# Machine-learning estimates for possibly hypothetical materials (not first-principles results)

compound	symmetry	case	method	remark	result
D019 Ti$_{3}$Al(0001) with a tetragonal Ba$_{2}$SnO$_{4}$(001) overlayer	-	-	ML-r2SCAN+rVV10	this method failed a lab check	work of separation 1.64 J/m²
amorphous SiO2/HfO2 with an oxide layer of 75% Zr and 25% Bi	-	-	ML-r2SCAN	a learned potential made the glass; this method failed a lab check; the HfO2 is largely crystalline	threshold shift -0.282 V
ZnNa$_{3}$Ge$_{2}$H$_{9}$	Pnma	-	ML-r2SCAN	without LO-TO splitting	highest zone-center phonon frequency 2025 cm⁻¹
AuGa3O6	P-1	-	ML-r2SCAN	-	formation energy -1.57 eV per atom
ZnScLaLi$_{2}$	Amm2	-	ML-r2SCAN	-	bulk modulus 34.0 GPa
Ag(111)–1L-ZrSe$_{3}$ interface	-	-	ML-r2SCAN+rVV10 with HSE06 band edges	this method failed a lab check	electron barrier 0.32 eV
SnK$_{2}$Cl$_{2}$F$_{4}$	I4/mmm	-	ML-HSE06	-	electronic permittivity 2.17
Fe$_{6}$Ca$_{3}$Po$_{2}$O$_{18}$	P2$_{1}$	-	ML-r2SCAN+U	-	bulk modulus 135 GPa
Mg4Ag6Ge3Se13	I4/mmm	(100) surface	ML-r2SCAN	-	adsorption energy of CO by r2SCAN -0.53 eV
junction between Al$_{0.8125}$Ga$_{0.1875}$As$_{0.625}$P$_{0.375}$ and Ga$_{0.4375}$Al$_{0.5625}$As, (001) orientation, at the in-plane lattice constant of GaAs	-	-	ML-HSE06+SOC	this method failed a lab check	electron barrier from the first layer into the second 0.31 eV
InCuPdSe3	P212121	Pd on Cu's site	ML-r2SCAN with HSE06 band edges	further charges may be stable	transition level above valence band (+1/0) 0.43 eV
AcCaAsH$_{2}$	Cmcm	-	ML-r2SCAN	-	mean electron effective mass 0.35 electron masses